Estimates for ideal, clean interfaces

ML-r2SCAN+rVV10 gives a lithium cyanamide (101)/molybdenum diselenide (0001) junction a work of separation of 0.3 J/m².
ML-r2SCAN+rVV10 gives a MnPd(001)/yttrium phosphide (100) junction a work of separation of 2.7 J/m².
ML-r2SCAN+rVV10 gives a nickel antimonide (0001)/Zr5Ge3(0001) junction a work of separation of 3 J/m².
ML-r2SCAN+rVV10 predicts that P42/mnm SnO2(100) on R-3m NaInS2(10-14) has a work of separation of 0.5 J/m².
ML-r2SCAN+rVV10 predicts that a LaRu2(111)/pentamolybdenum trisilicide (101) junction has a work of separation of 3.4 J/m².
ML-r2SCAN+rVV10 gives Pm-3n Mo3Ga(110) on Pm-3m YAg(110) a work of separation of 3.2 J/m².
ML-r2SCAN+rVV10 gives a KHoS2(10-14)/barium orthostannate (001) junction a work of separation of 1.1 J/m².
ML-r2SCAN+rVV10 gives a NbGa3(001)/potassium auride oxide (100) junction (remark: this method failed a lab check: work of separation) a work of separation of 0.8 J/m².
ML-r2SCAN+rVV10 gives a cobalt aluminide (110)/beryllium telluride (111)B junction (remark: this method failed a lab check: work of separation) a work of separation of 1.2 J/m².
ML-r2SCAN+rVV10 gives a copper(001) coating on lanthanum scandate (001) (remark: this method failed a lab check: a work of adhesion's change between two substrates) a work of separation of 1.3 J/m².
ML-r2SCAN+rVV10 gives an iridium(100)/Ca4Sb2O(001) junction (remark: this method failed a lab check: work of separation) a work of separation of 2.1 J/m².
ML-r2SCAN+rVV10 predicts that an iron(110)/Ba2ZnN2(101) junction (remark: this method failed a lab check: work of separation) has a work of separation of 0.7 J/m².